Machine-learning estimates, not calculations

We ran ML-predicted HSE on Nb on Ga's site next to a vacancy of Ga in wurtzite GaN (P63mc) and found that its binding energy E_b (neutral defects, positive if bound) is 4.36 eV.